Estimates, from a fitted model

# ML-estimated band-gap energy [eV]; ML-estimated formation enthalpy [eV atom⁻¹]; ML-estimated hardness [GPa]; ML-estimated linear thermal expansion coefficient [10⁻⁶ K⁻¹]
Ce2O2Se = 2.27, -3.43, 5.8, 11.8
Gd2Ru2Se7 = 0.53, -1.11, 3.5, 10.7
Cu3NbS3.5Se0.5 = 2.46, -0.70, 3.5, 11.3
Rb6Zr3ZnCl20 = 4.39, -2.20, 1.1, 32.6
Al0.31Fe1.69O3 (R-3c, rhombohedral) = 2.25, -1.97, 10, 9.2
La5Dy6Si3Ag3S24 = 2.58, -1.84, 4.4, 10.3
CuSbTe0.1Se1.9 = 1.01, -0.25, 1.8, 13.0
Mn3Al2O5Br2 (I4/mmm) = 4.29, -2.39, 4.2, 10.4
MgH4CClO5 = 6.88, -1.49, 1.3, 23.7
K2Ni2Se9 (R3) = 1.03, -0.49, 1.5, 23.7
Sr2Cr1.53Re0.47O6 = 1.12, -2.69, 10, 9.5
CsRb2VS4 = 2.35, -1.31, 1.1, 29.5
La0.96Fe0.8Hg0.2S3 = 0.80, -1.51, 2.8, 13.0
NaSrN = 1.24, -0.38, 3.7, 18.8
Na2CuMnO4 (Pc, monoclinic) = 1.22, -1.68, 5.3, 14.5
RbI0.2Cl0.8 = 7.04, -2.12, 0.11, 38.9
Eu8S11I2 = 1.67, -2.13, 2.4, 15.0
RbTiAs0.6P0.4O5 = 3.28, -2.56, 5.2, 9.3
Pb2.54Mn0.46O4 = 1.69, -1.27, 2.9, 16.4
Cd6Ga2Hg7Te16 = 0.62, -0.32, 0.8, 6.7
ErHgRbTe3 = 1.67, -1.07, 1.1, 21.2
AgYb3S5 (C2/m, monoclinic) = 1.88, -1.80, 2.8, 11.3
KHoZnS3 = 3.31, -1.76, 2.1, 17.4
InSb4Te7 = 0.37, -0.17, 0.65, 18.7